Machine-learning estimates, not calculations

compound  space group  case  method  remark  result
4H-SiC  P63mc  nearest-neighbor pair of a Cu atom at an interstitial site and S on the C site  estimated HSE06  -  binding energy (positive if they attract) (S_C(+1) + Cu_i(0) → S_C–Cu_i(+1)) 1.46 eV
polar orthorhombic HfO2  -  nearest-neighbour configuration of the Nb_Hf substitutional defect and Mn substituting for Hf  surrogate HSE06  shallow levels aren't counted  E(0/-1) − E_VBM 2.89 eV
wurtzite GaN  P63mc  Mg_Ga-H_i complex  ML-estimated HSE06  -  binding energy (positive if they attract) (Mg_Ga(-1) + H_i(+1) → Mg_Ga–H_i(0)) 1.12 eV